formula & symmetry & case & method & remark & result \\
\hline
monoclinic Sr$_3$Ga$_2$P$_4$ (110) surface & C2/c, no. 15 & from the bulk band edges & ML-HSE06 hybrid DFT & - & ionization potential 3.71 eV \\
PtGa2 on InGaAs2(001) & - & - & ML-r2SCAN meta-GGA & - & interface energy 0.85 J/m² \\
cubic LaS(100)/cubic SrTiO$_3$(100) & - & - & ML-r2SCAN+rVV10 & this method failed a lab check & work of separation 1.72 J/m² \\
Al2SnO4F2 & Pnma & O on F's site & ML-r2SCAN with HSE06 band edges & further charges may be stable & transition level above valence band (0/-1) 2.44 eV \\
orthorhombic Cs$_2$SnP$_2$ & Ibam, no. 72 & - & ML-r2SCAN meta-GGA & - & electronic permittivity by r2SCAN 5.30 \\
orthorhombic LiFeGeO$_4$ & Imma, no. 74 & - & ML-r2SCAN+U & - & shear modulus 82 GPa \\
film of HfMo$_2$ on AlN(10-10) & - & - & ML-r2SCAN with HSE06 band edges & this method failed a lab check & electron barrier 2.60 eV \\
Zr2GeSi & Amm2 & - & ML-r2SCAN meta-GGA & - & estimated band gap 0.00 eV \\